## tetragonal NdZn2Ga2 in I4/mmm
ML-r²SCAN results
interband ε2 at 1.5 eV: 26

## orthorhombic Fr2MnTe2 in Ibam
ML-r2SCAN+rVV10 results
formation enthalpy with spin-orbit coupling: -1.0 eV atom⁻¹

## tetragonal YTaRu2 in P4/mmm
ML-r²SCAN results
real part of the dielectric constant at a wavelength of 633 nm: 7

## tetragonal Zr6Si3Sn2Ge4P3 in P-4
ML-r²SCAN results
Debye temperature (ΘD): 443 K

## Ba3Pt4In2P2 in P-3m1
ML-r²SCAN results
reflectance at the dip: 34 %

## monoclinic Y12Tl12Ag9Au in P2/m
ML-r2SCAN+rVV10 results
volume per atom: 24 Å3/atom

## tetragonal BiIr4OsPd6Pt in P4/mmm
ML-r²SCAN results
total density of states (TDOS) at EF: 1.1 per eV per atom

## triclinic C22H24N4NiO8 in P-1
ML-r2SCAN+rVV10 results
elastic constant C12: 15 GPa